Task: estimate the ML-r2SCAN result for MgGe2O5 in P2/c (remark: without LO-TO splitting).
Answer: highest phonon wavenumber at q = 0 (without LO–TO splitting) 865 cm-1

Q: What does ML-r2SCAN give for Rh5Ge in Cmmm (remark: without LO-TO splitting)?
A: The highest phonon wavenumber at q = 0 (without LO–TO splitting) is 241 cm-1.

Task: estimate the ML-r2SCAN+rVV10 result for Ba2NbCu6MoO10 in Cm (remark: without LO-TO splitting).
Answer: highest phonon wavenumber at q = 0 (without LO–TO splitting) 829 cm-1

Task: estimate the ML-r2SCAN result for YAg2In in Fm-3m (remark: without LO-TO splitting).
Answer: highest phonon wavenumber at q = 0 (without LO–TO splitting) 147 cm-1